# ML estimates (not simulated directly)

## AlCHf₂ in #123
ML-r2SCAN results
ε_2 at 633 nm: 17.2

## AsTe5 in Cmmm
ML-r²SCAN+rVV10 results
ε_2 at 633 nm: 17.9

## La₂RuSr in #160
ML-r2SCAN results
ε_2 at 633 nm: 17.3

## Fe₄GaNb in #216
ML-r2SCAN results
ε_2 at 633 nm: 27.2

## SiRhSn2 in Pnnm
ML-r2SCAN results
ε_2 at 633 nm: 24.4

## La4Zn6Rh2Au in P4/mmm
ML-r2SCAN results
ε_2 at 633 nm: 20.1

## Mg₅Zn₃ in #193
ML-r2SCAN results
ε_2 at 633 nm: 18.0

## ZrNbPd3Pt3C2 in P6/mmm
ML-r2SCAN results
ε_2 at 633 nm: 24.7

## Au₁₀BaCa in #47
ML-r2SCAN results
ε_2 at 633 nm: 10.4

## Cr₂Ir₂NiRu₄Sn₆Th₆ in #35
ML-r2SCAN results
ε_2 at 633 nm: 20.9

## Hf2Zn4CoSi2Pd7 in P21/m
ML-r2SCAN results
ε_2 at 633 nm: 20.0

## MnPd₂Pt₂ in #166
ML-r2SCAN results
ε_2 at 633 nm: 20.7